crystal & symmetry & system & functional & ionization energy [eV] \\
\hline
Ca$_2$CdSeS$_2$(1 1 0) surface & Cmc2$_1$ & from the bulk band edges & ML-r2SCAN+rVV10 & 5.9 \\
Sr$_2$In$_2$Te$_3$As$_4$S$_2$(0 1 $\bar{1}$) surface & P$\bar{1}$ & from the bulk band edges & ML-r2SCAN+rVV10 & 4.8 \\
LiSr$_3$TaO$_6$(11$\bar{2}$6) surface & R$\bar{3}$c & from the bulk band edges & ML-r²SCAN & 4.4 \\
InAsS$_3$(1 0 1) surface & Pnma & from the bulk band edges & ML-HSE & 6.0 \\